Surrogate-model predictions

## 4H-SiC, O_Si-Pd_Si pair
surrogate HSE06 results
binding energy for E_F pinned at mid-gap: 1 eV

## β-Ga2O3 (C2/m), complex of yttrium in place of one gallium atom and an extra, interstitial chromium atom
ML-estimated HSE06 results
binding energy for Y_Ga(0) + Cr_i(+2) → Y_Ga–Cr_i(+2): 0.07 eV

## α-quartz GeO2 (P3121), complex of Al at a site normally held by Ge and one Be atom in place of a host Ge atom at nearest-neighbour separation
surrogate HSE06 results
binding energy at E_F = the host's own trapped hole's level: 1 eV

## ceria (CeO2), Mg_Ce-K_i pair
estimated HSE06 results
binding energy for all-neutral constituents: 3.32 eV

## rutile SnO2, extra, interstitial Cr atom next to an extra, interstitial N atom
surrogate HSE06 results
complex binding energy for total charge +1: 2.04 eV

## cubic GaSb, Cd on Ga's site next to Ta on Ga's site
ML-estimated HSE06 results
binding energy associated with Cd_Ga(-1) + Ta_Ga(0) + h⁺ → Cd_Ga–Ta_Ga(0): 0.06 eV

## InGaZnO4 (P2/m), F interstitial as a nearest neighbour of substitutional Al on the In site, an ordered alloy
surrogate HSE06 results
binding energy (positive if they attract) (Al_In(0) + F_i(+1) → Al_In–F_i(+1)): 0.63 eV

## wurtzite ZnO (P63mc), I_O-Mo_Zn pair
surrogate HSE06 results
Fermi-level-dependent binding energy at the conduction band's bottom: -0.12 eV

## zinc-blende GaP, complex of C occupying one P site and the K_i defect at nearest-neighbour separation
surrogate HSE06 results
fixed-charge binding energy for C_P(-1) + K_i(+1) → C_P–K_i(0): 0.47 eV

## alpha-quartz SiO2, Ge-on-Si substitution and a single K atom replacing Si side by side
ML-estimated HSE06 results
binding energy (positive if they attract) (Fermi level at the conduction band's bottom): -0.51 eV

## HfSiO4 (I41/amd), substitutional P on the Hf sublattice paired with Y at a Hf site
ML-predicted HSE06 results
binding energy (Fermi level at the conduction band's bottom): -0.69 eV

## diamond cubic Si (Fd-3m), one Cl atom in an interstitial position directly beside an interstitial Na atom
ML-predicted HSE06 results
binding energy (positive if they attract) (Cl_i(0) + Na_i(+1) + e⁻ → Cl_i–Na_i(0)): 0.6 eV